A fitted model's guesses for real and hypothetical materials (not simulated directly).

orthorhombic CaTiO3 (010) on a cubic NaI (100) substrate by ML-r²SCAN+rVV10 (remark: this method failed a lab check) -> work of separation 0.71 J/m^2
cubic NaH (100) on an orthorhombic Bi2Al4O9 (010) substrate, coincidence cell 4 by ML-r²SCAN+rVV10 (remark: this method failed a lab check) -> work of separation 0.30 J/m^2
cubic ThN (111) on a rhombohedral B6O (10-11) substrate, coincidence cell 2 by ML-r²SCAN+rVV10 (remark: this method failed a lab check) -> work of separation 4.17 J/m^2
tetragonal TiSb2 (101) on a hexagonal Hf2S (0001) substrate by ML-r²SCAN+rVV10 (remark: this method failed a lab check) -> work of separation 3.13 J/m^2
cubic Ag (110) on a tetragonal CuInSe2 (110) substrate by ML-r²SCAN+rVV10 (remark: this method failed a lab check) -> work of separation 1.10 J/m^2
Cmcm SrSn(010) on Pnma CaTiO3(010) by ML-r²SCAN+rVV10 (remark: this method failed a lab check) -> work of separation 1.35 J/m^2
cubic NbO (100) on a tetragonal SnO2 (100) substrate, coincidence cell 3 by ML-r²SCAN+rVV10 (remark: this method failed a lab check) -> work of separation 4.15 J/m^2
cubic ScPt (110) on an orthorhombic Sb2Se3 (100) substrate, coincidence cell 2 by ML-r²SCAN+rVV10 (remark: this method failed a lab check) -> work of separation 1.52 J/m^2
I4/mmm TiGa3(112) on P2/c YTaO4(001) by ML-r²SCAN+rVV10 (remark: this method failed a lab check) -> work of separation 1.28 J/m^2
hexagonal Si3N4 (10-10) on an orthorhombic YScO3 (100) substrate by ML-r²SCAN+rVV10 (remark: this method failed a lab check) -> work of separation 2.79 J/m^2
orthorhombic BaCu2S2 (100) on a cubic ZnTe (110) substrate by ML-r²SCAN+rVV10 (remark: this method failed a lab check) -> work of separation 0.71 J/m^2
R3m BaTiO3(11-20) on Cc Cu2SnS3(010) by ML-r²SCAN+rVV10 (remark: this method failed a lab check) -> work of separation 1.15 J/m^2
Fm-3m NbN(100) on Pbca HfO2(010) by ML-r²SCAN+rVV10 (remark: this method failed a lab check) -> work of separation 2.39 J/m^2
Fm-3m Ac(111) on F-43m SiGe(110) by ML-r²SCAN+rVV10 (remark: this method failed a lab check) -> work of separation 2.50 J/m^2
rhombohedral Ni3C (10-14) on a rhombohedral Cr2O3 (01-12) substrate by ML-r²SCAN+rVV10 (remark: this method failed a lab check) -> work of separation 2.30 J/m^2
tetragonal Pd4Se (100) on a hexagonal NbN (10-10) substrate by ML-r²SCAN+rVV10 (remark: this method failed a lab check) -> work of separation 2.48 J/m^2
tetragonal K2HgO2 (001) on a cubic BaSnO3 (100) substrate by ML-r²SCAN+rVV10 (remark: this method failed a lab check) -> work of separation 1.47 J/m^2
tetragonal BaNb4O6 (001) on a rhombohedral B (10-11) substrate by ML-r²SCAN+rVV10 (remark: this method failed a lab check) -> work of separation 2.17 J/m^2
Im-3m Fe(110) on Pm-3m HoHg(110) by ML-r²SCAN+rVV10 (remark: this method failed a lab check) -> work of separation 3.20 J/m^2
Pnnm CaCl2(100) on P4/nmm Bi2OS2(001) by ML-r²SCAN+rVV10 (remark: this method failed a lab check) -> work of separation 0.26 J/m^2
tetragonal Sr4As2O (001) on a tetragonal Ba4Sb2O (101) substrate by ML-r²SCAN+rVV10 (remark: this method failed a lab check) -> work of separation 0.80 J/m^2
cubic ZrO2 (110) on a cubic Cu (111) substrate, coincidence cell 2 by ML-r²SCAN+rVV10 (remark: this method failed a lab check) -> work of separation 1.36 J/m^2
monoclinic Cu6Sn5 (001) on a monoclinic TiS3 (101) substrate by ML-r²SCAN+rVV10 (remark: this method failed a lab check) -> work of separation 0.87 J/m^2
cubic Ag (111) on a hexagonal SrP (10-10) substrate by ML-r²SCAN+rVV10 (remark: this method failed a lab check) -> work of separation 1.38 J/m^2
cubic ScF3 (110) on a trigonal BaMg2P2 (0001) substrate by ML-r²SCAN+rVV10 (remark: this method failed a lab check) -> work of separation 0.88 J/m^2
R-3m KPrS2(0001) on P42/mnm MgTa2O6(100) by ML-r²SCAN+rVV10 (remark: this method failed a lab check) -> work of separation 0.26 J/m^2
tetragonal Mo3B2 (110) on a tetragonal CuGaSe2 (110) substrate by ML-r²SCAN+rVV10 (remark: this method failed a lab check) -> work of separation 2.53 J/m^2
cubic YMg (100) on a cubic Lu2O3 (110) substrate by ML-r²SCAN+rVV10 (remark: this method failed a lab check) -> work of separation 1.74 J/m^2
Pnnm PtO2(010) on Fd-3m ZnAl2O4(100), fit 2 by ML-r²SCAN+rVV10 (remark: this method failed a lab check) -> work of separation 3.16 J/m^2
orthorhombic Hf3AlN (001) on an orthorhombic Y3TaO7 (010) substrate by ML-r²SCAN+rVV10 (remark: this method failed a lab check) -> work of separation 1.69 J/m^2
tetragonal SnF4 (001) on a cubic RbAu (110) substrate by ML-r²SCAN+rVV10 (remark: this method failed a lab check) -> work of separation 0.71 J/m^2
P42/ncm AuI(001) on Fm-3m CaTe(100) by ML-r²SCAN+rVV10 (remark: this method failed a lab check) -> work of separation 0.23 J/m^2